Estimates, from a fitted model

Columns: ML-estimated in-plane lattice constant [Å]; ML-estimated Debye temperature [kelvin]
CaSbZnF (#129) = 4.202, 250
LiLaCs$_{2}$Cl$_{6}$ (#166) = 8.64, 180
Nb$_{0.74}$Ti$_{0.26}$FeSb (#216) = 6.053, 380
AlFe$_{4}$SiB$_{2}$ (#140) = 5.686, 620
AgInCa$_{2}$ (#216) = 7.49, 220
NiCl (P4/mmm) = 3.301, 230
Ir$_{0.95}$Fe$_{0.05}$O$_{2}$ (#136) = 4.654, 430
Sc$_{0.45}$Ca$_{0.6}$Cr$_{0.15}$Fe$_{0.6}$Rh$_{0.6}$Ni$_{0.6}$O$_{4}$ (#227) = 9.75, 500